Output of a DFT surrogate for possibly hypothetical materials

We ran ML-r2SCAN meta-GGA on a TaB2 contact to InAlAs2 (110) and found that its interfacial energy σ is 1.38 J/m2.

When a Mo3Si contact to SiGe (100) is calculated with ML-r2SCAN meta-GGA, the interfacial energy σ is 1.48 J/m2.

We ran ML-r2SCAN meta-GGA on a TiZn3 contact to Si (110), with Hf segregation and found that its interfacial energy σ is 0.25 J/m2.

We ran ML-r2SCAN meta-GGA on a Hf5Si3 contact to GaP (110) and found that its interfacial energy σ is 0.41 J/m2.

We ran ML-r2SCAN meta-GGA on a Re3B contact to Ga2AsP (110) and found that its interfacial energy σ is 1.74 J/m2.

When a V contact to c-BN (110) is calculated with ML-r2SCAN meta-GGA, the interfacial energy σ is 2.33 J/m2.

When a La contact to InGaP2 (001) is calculated with ML-r2SCAN meta-GGA, the interfacial energy σ is -3.87 J/m2.

When a MoB contact to ZnO (000-1) is calculated with ML-r2SCAN meta-GGA, the interfacial energy σ is 1.21 J/m2.

When a Be contact to InAlAs2 (001) is calculated with ML-r2SCAN meta-GGA, the interfacial energy σ is 1.58 J/m2.

When Ti2In5 on Si(111), with segregated S is calculated with ML-r2SCAN meta-GGA, the interfacial energy σ is 0.46 J/m2.

We ran ML-r2SCAN meta-GGA on an YRh2 contact to Si (111), with Ag segregation and found that its interfacial energy σ is -0.45 J/m2.

When ScPd2Ga on ZnS(001) is calculated with ML-r2SCAN meta-GGA, the interfacial energy σ is -0.12 J/m2.

We ran ML-r2SCAN meta-GGA on a ScPt3 contact to Ga2AsP (001) and found that its interfacial energy σ is 0.49 J/m2.

When a ScNi2 contact to β-Ga2O3 (100) is calculated with ML-r2SCAN meta-GGA, the interfacial energy σ is -2.55 J/m2.

When a Ni2Ga3 contact to 3C-SiC (110) is calculated with ML-r2SCAN meta-GGA, the interfacial energy σ is 2.36 J/m2.

We ran ML-r2SCAN meta-GGA on a Nb3Ga2 contact to ZnS (110) and found that its interfacial energy σ is 0.88 J/m2.

We ran ML-r2SCAN meta-GGA on Pb on Cd2SeTe(001) and found that its interfacial energy σ is 0.27 J/m2.

When a Mg2Er contact to InGaAs2 (110) is calculated with ML-r2SCAN meta-GGA, the interfacial energy σ is -1.30 J/m2.

When a V3B2 contact to InAlAs2 (110) is calculated with ML-r2SCAN meta-GGA, the interfacial energy σ is 1.64 J/m2.

When a ScRe2 contact to Ge (110) is calculated with ML-r2SCAN meta-GGA, the interfacial energy σ is 0.27 J/m2.

When a Be4B contact to GaN (000-1) is calculated with ML-r2SCAN meta-GGA, the interfacial energy σ is -0.20 J/m2.

When RuAl on SiGe(110) is calculated with ML-r2SCAN meta-GGA, the interfacial energy σ is 0.45 J/m2.

When a RuAl contact to InAs (100) is calculated with ML-r2SCAN meta-GGA, the interfacial energy σ is 0.99 J/m2.

We ran ML-r2SCAN meta-GGA on a VAu2 contact to GaN (10-10) and found that its interfacial energy σ is 1.17 J/m2.